Estimates for ideal, clean interfaces

Formula & Functional & Remark & Work of separation [J/m²] \\
\hline
film of YMg(100) on MoO3(100) & ML-predicted r2SCAN+rVV10 & this method failed a lab check: work of separation & 5.95 \\
film of Nb2C(201) on Nd(0001) & ML-predicted r2SCAN+rVV10 & - & 3.12 \\
film of MgPd(110) on YRh2(110) & ML-predicted r2SCAN+rVV10 & - & 2.76 \\
film of Ti3AlC(100) on Ni2B(110) & ML-predicted r2SCAN+rVV10 & - & 4.15 \\
film of NbSb2(10-1) on Rb2PtCl6(110) & ML-predicted r2SCAN+rVV10 & this method failed a lab check: work of separation & 0.45 \\
Co(0001) on top of MgWO4(−111) & ML-predicted r2SCAN+rVV10 & this method failed a lab check: a work of adhesion's change between two substrates & 1.01 \\
film of PdCoO2(01-12) on Ho(0001) & ML-predicted r2SCAN+rVV10 & - & 4.28 \\
film of MgMoN2(0001) on CoCr2O4(111) & ML-predicted r2SCAN+rVV10 & - & 1.88 \\
film of Si2N2O(110) on MgO2H2(0001) & ML-predicted r2SCAN+rVV10 & - & 1.9 \\
film of InBi(102) on TiSi(110) & ML-predicted r2SCAN+rVV10 & - & 1.29 \\
film of ZnGa2O4(100) on KDyS2(10-14) & ML-predicted r2SCAN+rVV10 & - & 1.23 \\
film of Tl(0001) on ZnGeO3(0001) & ML-predicted r2SCAN+rVV10 & this method failed a lab check: work of separation & 0.66 \\
Ca(001) on top of Ta2Si(101) & ML-predicted r2SCAN+rVV10 & this method has passed no lab check, and failed one on pairs that react & 2 \\
film of Cu2SnTe3(010) on Hf(10-11) & ML-predicted r2SCAN+rVV10 & - & 2.43 \\
film of ThNi2(10-10) on Bi2O2Se(103) & ML-predicted r2SCAN+rVV10 & this method failed a lab check: work of separation & 2.57 \\
film of FeCo(110) on Ru(0001) & ML-predicted r2SCAN+rVV10 & - & 5.29 \\
film of VB(010) on YB2(10-11) & ML-predicted r2SCAN+rVV10 & - & 3.92 \\
Fm-3m Li2O(111) on P63mc CdSe(10-10) & ML-predicted r2SCAN+rVV10 & - & 0.43 \\
Fm-3m SnF3(111) on P63/mmc MoTe2(0001) & ML-predicted r2SCAN+rVV10 & - & 0.17 \\
film of PrHg(110) on ScPt(110) & ML-predicted r2SCAN+rVV10 & - & 1.96 \\
Pm-3m SrMg(110) on P4/nmm PrOBr(001) & ML-predicted r2SCAN+rVV10 & this method failed a lab check: work of separation & 0.33 \\
film of TaAs2(10-1) on Nb21S8(100) & ML-predicted r2SCAN+rVV10 & - & 2.54 \\
film of Ti6O(0001) on KCl(100) & ML-predicted r2SCAN+rVV10 & this method failed a lab check: work of separation & 0.5 \\
film of Ag3Sn(001) on BaGeF6(11-20) & ML-predicted r2SCAN+rVV10 & this method failed a lab check: work of separation & 0.34 \\